# Estimates from a network trained on simulations

With ML-r2SCAN, we obtain for Sr2La8Mg3Si6Ni2 [I4mm] an atomic volume of 27.3 Å3/atom.